All results below come from a machine-learned surrogate that estimates what the named method would give; none is a calculation or measurement. Some random noise has been added.

Checked the surrogate HSE06 incremental binding energy (separate cluster and interstitial minus the combined complex, all neutral) for one Cr atom in an interstitial position added to the vacancy-dopant cluster N4V in silicon and got 0.54 eV.
Using surrogate HSE06, we find that the interstitial trapping energy for interstitial Pd attached to a single S3V defect in germanium (remark: all defects neutral) is 1.66 eV.
Result for Al on a host lattice site and an interstitial Nb atom on neighbouring sites in germanium, surrogate HSE06 level, complex binding energy (sum of the two neutral formation energies minus that of the neutral pair): 1.6 eV.
The binding energy (drop in energy from two distant neutral defects to one neutral pair) obtained with surrogate HSE06 for SiGe, ordered as zinc blende (the real alloy is random) with a single Sb atom replacing Ge sitting right next to the Pt_i defect is 0.6 eV.
If surrogate HSE06 is used for S at an interstitial site trapped at a single vacancy in Ge, the resulting binding energy (neutral pair relative to its separate neutral parts, positive if bound) is 2.67 eV.
Method: surrogate HSE06; property: pair stabilization energy (energy saved by combining two neutral defects into a neutral complex); structure: an extra Mo atom between lattice sites and substitutional Te on the Si site side by side in Si (Fd-3m); value: 0.7 eV.
For a single Na interstitial in the first coordination shell of the In_Si substitutional defect in SiGe, ordered as zinc blende (the real alloy is random), we find the surrogate HSE06 pair stabilization energy (energy saved by combining two neutral defects into a neutral complex) to be 1.1 eV.
Going by surrogate HSE06, the defect-defect binding energy for Ge (Fd-3m) containing Hf at an interstitial site and a single Cu atom replacing Ge as nearest neighbours (remark: all defects neutral) should be 2.2 eV.
The surrogate HSE06 functional places the pair binding strength (energy by which the neutral pair lies below its separate neutral constituents) for interstitial Mn paired with Zr at an interstitial site at nearest-neighbour distance in Si at 1.32 eV.
Note on a defect pair in silicon with Zr on a host lattice site next to an interstitial Hf atom: pair binding strength (energy by which the neutral pair lies below its separate neutral constituents) with surrogate HSE06 is 1.1 eV.
For the nearest-neighbour pair of a single La atom replacing Ge and one Al atom in an interstitial position in Ge (Fd-3m) (remark: all defects neutral), the pair binding energy at the surrogate HSE06 level of theory is about 2.3 eV.
The pairwise binding energy that surrogate HSE06 assigns to the Sb_Si substitutional defect immediately neighbouring the Zn-on-Si substitution in silicon (remark: all defects neutral) is 2.2 eV.
For a dopant-vacancy complex of composition NSb2V in germanium, surrogate HSE06 gives the full dissociation energy (cost of separating the cluster into a vacancy and individual dopants, all neutral) as 4.82 eV.
For reference, the surrogate HSE06 pairing energy (isolated neutral defects minus neutral pair, positive if bound) for substitutional Bi on the Ge site in the first coordination shell of N on the Si sublattice in SiGe, ordered as zinc blende (the real alloy is random) is 1.69 eV.
